Neural-network predictions for known or invented materials (not calculations):

With ML-HSE06+SOC, we obtain for an Al0.125Ga0.875As0.5625Sb0.4375/GaAsSb (Sb fraction 0.5) heterostructure (substrate: InP(001)) (remark: this method failed a lab check) a conduction band offset (second layer relative to the first layer) of -0.05 eV.
Calculations on an InP/In0.5625Al0.25Ga0.1875As heterostructure (substrate: CdS0.125Se0.875(110)) with ML-HSE06+SOC (remark: this method failed a lab check) yield a conduction band offset (second layer relative to the first layer) of -0.09 eV.
With ML-HSE06+SOC, we obtain for GaSb/MgS on GaAs(001) (remark: this method failed a lab check) a conduction band offset (second layer relative to the first layer) of 0.38 eV.
With ML-HSE06+SOC, we obtain for a SiGe (Ge fraction 0.90625)/Zn0.9375Mg0.0625S0.3125Se0.6875 heterostructure (substrate: Ge(110)) (remark: this method failed a lab check) a conduction band offset (second layer relative to the first layer) of 0.01 eV.
Calculations on an InGaSb (In fraction 0.125)/In0.3125Al0.6875As0.25Sb0.75 heterostructure (substrate: In0.3125Al0.6875Sb(001)) with ML-HSE06+SOC (remark: this method failed a lab check) yield a conduction band offset (second layer relative to the first layer) of 0.52 eV.
With ML-HSE06+SOC, we obtain for Al0.5Ga0.5As0.6875Sb0.3125/GaAs0.875Sb0.125 on InP(110) (remark: this method failed a lab check) a conduction band offset (second layer relative to the first layer) of -0.70 eV.
Calculations on a CdSTe (Te fraction 0.0625)/HgZnSe (Hg fraction 0.3125) heterostructure (substrate: GaP(110)) with ML-HSE06+SOC (remark: this method failed a lab check) yield a conduction band offset (second layer relative to the first layer) of 0.17 eV.
With ML-HSE06+SOC, we obtain for an InAlAs (In fraction 0.8125)/AlGaSb (Al fraction 0.125) heterostructure (substrate: InP(001)) (remark: this method failed a lab check) a conduction band offset (second layer relative to the first layer) of 0.80 eV.
With ML-HSE06+SOC, we obtain for a ZnO/AlGaN (Al fraction 0.6875) heterostructure (substrate: Cd0.1875Zn0.8125O(10−10)) (remark: this method failed a lab check) a conduction band offset (second layer relative to the first layer) of 0.95 eV.
Calculations on an In0.6875Al0.3125As0.75Sb0.25/ZnSeTe (Te fraction 0.8125) heterostructure (substrate: Zn0.125Cd0.875Se(001)) with ML-HSE06+SOC (remark: this method failed a lab check) yield a conduction band offset (second layer relative to the first layer) of 0.85 eV.
With ML-HSE06+SOC, we obtain for Ge/In0.0625Al0.9375P on Al0.4375Ga0.5625P(001) (remark: this method failed a lab check) a conduction band offset (second layer relative to the first layer) of -0.36 eV.
Calculations on AlP0.6875Sb0.3125/Al0.6875Ga0.3125As on GaAs(001) with ML-HSE06+SOC (remark: this method failed a lab check) yield a conduction band offset (second layer relative to the first layer) of 0.34 eV.
With ML-HSE06+SOC, we obtain for ZnTe/Al0.75Ga0.25As on GaAs(001) (remark: this method failed a lab check) a conduction band offset (second layer relative to the first layer) of -0.32 eV.
With ML-HSE06+SOC, we obtain for an In0.25Ga0.75As0.1875Sb0.8125/InAsSb (Sb fraction 0.1875) heterostructure (substrate: GaSb(110)) (remark: this method failed a lab check) a conduction band offset (second layer relative to the first layer) of -0.55 eV.
Calculations on an InGaAs (In fraction 0.875)/In0.5Al0.5As0.8125P0.1875 heterostructure (substrate: InP(001)) with ML-HSE06+SOC (remark: this method failed a lab check) yield a conduction band offset (second layer relative to the first layer) of 0.75 eV.
With ML-HSE06+SOC, we obtain for a Ge/InAsSb (Sb fraction 0.25) heterostructure (substrate: GaSb(001)) (remark: this method failed a lab check) a conduction band offset (second layer relative to the first layer) of -0.01 eV.
With ML-HSE06+SOC, we obtain for In0.4375Ga0.5625As/Al0.5Ga0.5As0.9375P0.0625 on In0.25Ga0.75As(110) (remark: this method failed a lab check) a conduction band offset (second layer relative to the first layer) of 0.63 eV.
With ML-HSE06+SOC, we obtain for a ZnCdSe (Zn fraction 0.25)/In0.8125Ga0.1875As0.0625P0.9375 heterostructure (substrate: Zn0.25Cd0.75Se(001)) (remark: this method failed a lab check) a conduction band offset (second layer relative to the first layer) of 0.14 eV.
With ML-HSE06+SOC, we obtain for a ZnMgTe (Zn fraction 0.1875)/CdTe heterostructure (substrate: MgS(001)) (remark: this method failed a lab check) a conduction band offset (second layer relative to the first layer) of -0.63 eV.
Calculations on a SiGe (Ge fraction 0.28125)/SiSn (Sn fraction 0.0625) heterostructure (substrate: Si(001)) with ML-HSE06+SOC (remark: this method failed a lab check) yield a conduction band offset (second layer relative to the first layer) of -0.11 eV.
With ML-HSE06+SOC, we obtain for In0.5625Ga0.4375As/Cd0.125Mg0.875S on Si(001) (remark: this method failed a lab check) a conduction band offset (second layer relative to the first layer) of 0.66 eV.
Calculations on Al0.3125Ga0.6875As/In0.375Al0.625As0.75P0.25 on InP(001) with ML-HSE06+SOC (remark: this method failed a lab check) yield a conduction band offset (second layer relative to the first layer) of 0.29 eV.
With ML-HSE06+SOC, we obtain for a ZnMgSe (Zn fraction 0.75)/GaAs heterostructure (substrate: Ge(001)) (remark: this method failed a lab check) a conduction band offset (second layer relative to the first layer) of -0.14 eV.
With ML-HSE06+SOC, we obtain for an InGaAs (In fraction 0.1875)/In0.125Al0.125Ga0.75As0.9375Sb0.0625 heterostructure (substrate: In0.375Al0.625As(001)) (remark: this method failed a lab check) a conduction band offset (second layer relative to the first layer) of 0.16 eV.